compound & symmetry & theory & ρ0λ product [×10⁻¹⁶ Ω m²] \\
\hline
Sr2VN & P4/mmm & ML-r2SCAN+rVV10 & 32.2 \\
MgZnSi & P6_3mc & ML-r²SCAN & 34.3 \\
SrAg2Al & Pnma & ML-r²SCAN & 31.0 \\
Zr4Al2GaFeGe4 & P4mm & ML-r²SCAN & 30.2 \\
Zr4PtSi4 & Amm2 & ML-r²SCAN & 21.5 \\
Sc2NiIn3 & R-3m & ML-r²SCAN & 13.3 \\
Ti6SiMo2Ru5N2 & Amm2 & ML-r²SCAN & 25.0 \\
Mn2Pd5Zn & I4mm & ML-r²SCAN & 21.3 \\
Ca2PdSi2 & C2/m & ML-r²SCAN & 23.3 \\
ZrMoGa4 & C2/m & ML-r²SCAN & 22.2 \\
Fe3NiP2 & Pmc21 & ML-r²SCAN & 44.6 \\
CoNi6Rh2 & C2/m & ML-r²SCAN & 8.9 \\
YSc3Co3Pt3 & P-3m1 & ML-r²SCAN & 24.1 \\
LaMg2Sn & Cmcm & ML-r²SCAN & 34.2 \\
MgPdIn & P-62m & ML-r²SCAN & 14.3 \\
TaV4Zn2Ga & P-1 & ML-r²SCAN & 23.0 \\
Ti3Cu8In & Cm & ML-r²SCAN & 22.6 \\
AgSbIrO4 & Imma & ML-r2SCAN+U & 50.4 \\
Co4IrAl5 & P4/mmm & ML-r²SCAN & 20.5 \\
La4Co3Zn & Pmm2 & ML-r²SCAN & 33.2 \\
AgGeIn3 & C2/m & ML-r²SCAN & 16.5 \\
TiSiAs & P4/nmm & ML-r²SCAN & 14.8 \\
Sr4AgAu2 & Cm & ML-r²SCAN & 32.5 \\
LiCu3Bi8Te2 & P3m1 & ML-r2SCAN+rVV10 & 67 \\